A fitted model's guesses for materials that may not exist

[ML-r2SCAN+rVV10] film of Cd(0001) on rock salt-type KBr(001) (remark: this method failed a lab check): contact angle = 112 degrees
[ML-r2SCAN+rVV10] film of Al(001) on anti-anatase-type Mo₂N(101) (remark: this method failed a lab check): contact angle = 0 degrees